Throughout this document, values are a machine-learned model's estimates of what the named functional would produce, not calculations or measurements. Some random noise has been added.

We report the estimated HSE06 pairwise binding energy for a complex of an extra Ti atom on the monolayer and Cr occupying one Mo site at nearest-neighbour separation in monolayer MoSe2 (remark: all defects neutral) as about 2.7 eV.
We consider amorphous Al0.6Si0.4O1.7 on Si(001) with the Sc interstitial at the interface (remark: an idealized interface; a learned potential made the glass), for which the estimated r2SCAN solute segregation energy (energy with the dopant at its preferred interface site less that with it in the semiconductor) is -2.56 eV.
The work of separation (relaxed separated slabs minus the joined interface, per unit area, with the impurity on its preferred side) obtained with estimated r2SCAN+rVV10 for Sn(100) in contact with RuSi(110) (caesium chloride structure) across an interface containing 7.0e14 atoms/cm² of Si (remark: this method has passed no lab check, and failed one on pairs that react) is about 1.5 J/m².
Q: What is the estimated HSE06 defect-pair binding energy (all species neutral, positive for attraction) for Li at a site normally held by Ga paired with a single Se atom replacing As at nearest-neighbour distance in zinc-blende GaAs? A: 2.07 eV.
In estimated HSE06, the binding energy associated with a complex of S occupying one O site and the Te-on-O substitution at nearest-neighbour separation in litharge-type SnO (remark: all defects neutral) is -0.6 eV.
Estimated r2SCAN puts the segregation energy for one Ni atom in an interstitial position where FeGe meets Ge(110) (remark: an idealized interface) at about -2.0 eV.
For the defect-defect binding energy for a single Fe atom replacing Al and Mg occupying one Al site on neighbouring sites in AlN (P63mc) (remark: all defects neutral), the estimated HSE06 value is about 1.6 eV.
In the case of interstitial Au next to C on the P sublattice in GaP (remark: all defects neutral), the defect-pair binding energy from estimated HSE06 is 0.78 eV.
The estimated HSE06 functional places the binding energy for Ni at an interstitial site in the first coordination shell of Pt substituting for N in orthorhombic Si2N2O (remark: all defects neutral) at 3.7 eV.
The table lists the estimated r2SCAN interfacial dopant segregation energy for the Cu_i defect at the Er5Si3/Ge(001) interface (remark: an idealized interface) as -1.71 eV.
Q: What is the estimated HSE06 defect-pair binding energy (all species neutral, positive for attraction) for interstitial S paired with interstitial H at nearest-neighbour distance in SiGe? A: 0.8 eV.
In this work, the pair stabilization energy (energy saved by combining two neutral defects into a neutral complex) for the Sb-on-Ge substitution paired with an extra Fe atom between lattice sites at nearest-neighbour distance in SiGe, ordered as zinc blende (the real alloy is random) at the estimated HSE06 level is about 0.31 eV.
The predicted pairwise binding energy for germanium with the Ba-on-Ge substitution sitting right next to a single Mn atom replacing Ge (remark: all defects neutral), using estimated HSE06, is 1.5 eV.
Density functional theory with estimated HSE06 puts the defect-defect binding energy for La substituting for Ge and substitutional Cd in adjacent positions in the germanium lattice (remark: all defects neutral) at about 1.2 eV.
